Estimated by a model fitted to DFT

Formula, Method, Remark, Work per unit area to separate the interface into two free surfaces [J/m²]
Lu(0001) [P6_3/mmc] grown on PdTe(0001) [P6_3/mmc], surrogate r²SCAN+rVV10, -, 3.78
R-3m NaTmS2(0001) on F-43m AgI(100), surrogate r²SCAN+rVV10, -, 0.65
Ti8C5(01-12) [R-3m] grown on Hf3Te2(001) [I4/mmm], surrogate r²SCAN+rVV10, -, 0.94
Bi2Te2S(0001) [R-3m] grown on RbSmO2(0001) [R-3m], surrogate r²SCAN+rVV10, -, 0.3
Ti2AlC(0001) [P6_3/mmc] grown on Ta6S(10-1) [C2/c], surrogate r²SCAN+rVV10, -, 4.03
R-3m B6O(01-12) on F-43m GaP(110), surrogate r²SCAN+rVV10, -, 1.9
Al(100) [Fm-3m] grown on Re(10-11) [P6_3/mmc], surrogate r²SCAN+rVV10, -, 4.73
P6/mmm YSi2(10-10) on Fm-3m Rh(110), surrogate r²SCAN+rVV10, -, 4.94
Pm-3m ScAl3(110) on Fm-3m Mg2Sn(110), surrogate r²SCAN+rVV10, this method failed a lab check: work of separation, 1.41
P-3m1 TiTe2(0001) on Pnma CaSc2O4(001), surrogate r²SCAN+rVV10, this method failed a lab check: work of separation, 0.44
Fm-3m LaTe(100) on I41/amd LuVO4(110), surrogate r²SCAN+rVV10, this method failed a lab check: work of separation, 1.12
MoTe2(0001) [P6_3/mmc] grown on KBr(110) [Fm-3m], surrogate r²SCAN+rVV10, -, 0.22
Rh(100) [Fm-3m] grown on SrSb2O6(10-12) [P-31m], surrogate r²SCAN+rVV10, this method failed a lab check: work of separation, 1.79
Ag(110) [Fm-3m] grown on HfS2(0001) [P-3m1], surrogate r²SCAN+rVV10, this method failed a lab check: work of separation, 0.84
P-62m TaN(10-10) on C2/m Sc2Si2O7(110), surrogate r²SCAN+rVV10, this method failed a lab check: work of separation, 2.48
Ta2B(101) [I4/mcm] grown on Bi2Al4O9(010) [Pbam], surrogate r²SCAN+rVV10, this method failed a lab check: work of separation, 2.56
BaGeF6(01-12) [R-3m] grown on ZnSe(110) [F-43m], surrogate r²SCAN+rVV10, -, 0.36
Pnma Ru2Si(001) on I4/mmm TiGa3(001), surrogate r²SCAN+rVV10, -, 3.84
Pm-3m Ca3SnO(110) on I-42d CuGaTe2(110), surrogate r²SCAN+rVV10, -, 1.21
SmSF(001) [P4/nmm] grown on ZrO2(001) [P4_2/nmc], surrogate r²SCAN+rVV10, -, 0.9
Sr2Nb5O9(001) [P4/mmm] grown on PbSe(100) [Fm-3m], surrogate r²SCAN+rVV10, this method failed a lab check: work of separation, 1.19
I4/mcm Hf2Ge(112) on P63/mmc Mg(0001), surrogate r²SCAN+rVV10, -, 2.23
In(001) [I4/mmm] grown on Hf(10-11) [P6_3/mmc], surrogate r²SCAN+rVV10, -, 2.75
MoSi2(101) [I4/mmm] grown on ZnS(110) [F-43m], surrogate r²SCAN+rVV10, this method failed a lab check: work of separation, 1.25